ML-r²SCAN with HSE06's shift predicts that amorphous Zr43W37Si20 oxide (remark: a learned potential made the glass; this method failed a lab check) has an estimated optical band gap (Tauc) of 4.35 eV. ML-DFT (r2SCAN) gives Sc5Si3 on AlP (001) an interface energy of 0.09 J/m^2. ML-r²SCAN with HSE06 band edges predicts that Na vacancy in Ba2Na4Sn3O8 (P-1) (remark: further charges may be stable) has a (0/-) charge transition level above the VBM of 0.63 eV. ML-DFT (r2SCAN) gives Y6Sc4Ti2VNi3O24(1 0 -1) (No. 1) a valence band maximum below the vacuum level of 4.10 eV. ML-hybrid DFT (HSE06) gives MoSeO4 (No. 200) an ε∞ of 5.10. ML-r²SCAN with HSE06 band edges predicts that Mg on 3C-SiC(110) (remark: this method failed a lab check) has an electron barrier height of 0.67 eV. ML-r²SCAN+rVV10 gives Zr-terminated ZrB2 (0001) with a Co (0001) overlayer (remark: this method failed a lab check) a W_sep of 4.75 J/m^2. ML-DFT (r2SCAN) predicts that Ba2InO3F (P4/nmm) (remark: without LO-TO splitting) has a highest phonon wavenumber at q = 0 (without LO–TO splitting) of 604 cm^-1. ML-DFT (r2SCAN) gives a single C ↔ N site swap in C18H15NO4 (No. 2) (charge: 0) a site-exchange energy for two neighboring atoms of 0.92 eV. ML-DFT (r2SCAN) predicts that La6Sc6Co2CuAu2(11-20) (No. 164) has a vacuum work function of 2.91 eV. ML-DFT (r2SCAN) predicts that LaYInGa (No. 216) has an estimated band gap Eg of 0.00 eV. ML-r²SCAN+rVV10 and HSE06 gives Er2Lu3O15 (No. 160) a static dielectric constant ε0 of 10.0.